Estimated by a model fitted to DFT

Q: What does ML-predicted HSE06 give for the nearest-neighbour configuration of a single N atom replacing O and Be occupying one Y site in cubic Y2O3?
A: The binding energy of the complex formed via Be_Y(0) + N_O(+2) → Be_Y–N_O(+2) is 3.13 eV.